# Machine-learning estimates for materials that may not exist (not calculations)

| Compound | Symmetry | Functional | Largest principal plasma frequency [eV] |
|---|---|---|---|
| Ac4La2In3Ga4Au2 | C2/c | ML-r²SCAN | 2.3 |
| La2AgIn7 | P-3m1 | ML-r²SCAN | 3.8 |
| VZnCu2 | Cmcm | ML-r²SCAN | 3.6 |
| MgPt2Al2 | P4/mbm | ML-r²SCAN | 5.8 |
| Th3Ga4 | R-3 | ML-r²SCAN | 2.4 |
| V4Zn5Co | P4/mmm | ML-r²SCAN | 4.0 |
| Mn3Ir3Pd2 | P4mm | ML-r²SCAN | 4.2 |
| YSnGa6 | Pmm2 | ML-r²SCAN | 6.3 |
| Ti2CoHW2N7 | P3m1 | ML-r²SCAN | 1.8 |
| HfSc3Al2PtRh | Cm | ML-r²SCAN | 3.3 |
| K2LiTlSb2 | Ibam | ML-r2SCAN+rVV10 | 0.6 |
| SrCaRh2 | Immm | ML-r²SCAN | 5.4 |
| Sc2CoSiMoRuN3 | P2/m | ML-r²SCAN | 2.9 |
| WRu3Sb8 | P2/m | ML-r²SCAN | 1.6 |
| Ag2Au3Zn2 | Immm | ML-r²SCAN | 8.0 |
| Ag4Au4Pd | I4/mmm | ML-r²SCAN | 7.2 |
| Pd3Cu4Ag | I4/mmm | ML-r²SCAN | 5.9 |
| TaNb6Mo3 | P21/m | ML-r²SCAN | 6.2 |
| WMo2Al | P42/mmc | ML-r²SCAN | 4.7 |
| Ta2GeSbS8 | Imm2 | ML-r2SCAN+rVV10 | 2.7 |
| ScSnAg | P6_3/mmc | ML-r²SCAN | 4.0 |
| Ba3SrMg2Sn8Au6 | P-4m2 | ML-r²SCAN | 4.4 |
| In3Ga3Zn | P63/m | ML-r²SCAN | 9.1 |
| BaHfAl11 | C2/m | ML-r²SCAN | 5.4 |
| ZrNbTeAs2 | Cm | ML-r2SCAN+rVV10 | 3.5 |
| Sr3LaHf4Zn8 | Fdd2 | ML-r²SCAN | 2.6 |
| Sr2Pd5Ge | I4mm | ML-r²SCAN | 2.5 |
| Nb2LaIn | P4_2/mnm | ML-r²SCAN | 3.0 |
| Fe2PtAu | P4/mmm | ML-r²SCAN | 6.6 |
| Y3Pd2Al3Sn | P-62m | ML-r²SCAN | 3.7 |
| KV2 | Imma | ML-r²SCAN | 2.7 |
| CoPd2Ag3 | P4/mmm | ML-r²SCAN | 6.3 |